Machine-learning estimates, not calculations

ferroelectric orthorhombic HfO₂, pair made of a substitutional barium impurity at the hafnium site and a substitutional yttrium impurity at the hafnium site / ML-estimated DFT-HSE06 / association energy (positive means attraction) for Ba(Hf)[0] + Y(Hf)[-1] ⇌ (Ba(Hf)-Y(Hf))[-1]: 0.15 eV
alpha-quartz SiO₂, pair made of a substitutional boron impurity at the silicon site and a carbon interstitial / surrogate DFT-HSE06 / association energy (positive means attraction) for B(Si)[-1] + Cᵢ[+1] ⇌ (B(Si)-Cᵢ)[0]: 2.82 eV